Machine-learning estimates, not calculations

Crystal & Symmetry & System & Method & Result \\
\hline
ZrO2 & - & N interstitial carrying total charge -1, monoclinic & surrogate r2SCAN & kinetic barrier to long-range diffusion 1.88 eV \\
SiC & - & As on C moving with a neighbouring V_C, q = -1, 3C & ML-estimated r2SCAN & migration barrier 4.2 eV \\
BAs & - & interstitial Ta atoms with charge +1, zinc-blende & ML-predicted r2SCAN & migration energy 2.57 eV \\
ZnO & P63mc & interstitially diffusing Mn carrying total charge +3, wurtzite & ML-estimated r2SCAN & diffusion barrier 0.9 eV \\
α-Al2O3 & - & Br in interstitial configuration carrying total charge +3 & ML-estimated HSE06 & migration energy 2.69 eV \\
GaP & - & Te_P bound to a nearest-neighbour P vacancy with charge -2, zinc-blende & ML-predicted r2SCAN & long-range migration barrier 3.3 eV \\
TiO2 & I41/amd & Sb_Ti–V_Ti pair in charge state -3, anatase & estimated HSE06 & migration barrier 2.66 eV \\
ZnSe & F-43m & gallium migration by the interstitial mechanism, zinc-blende, charge -1 & estimated r2SCAN & migration barrier 0.97 eV \\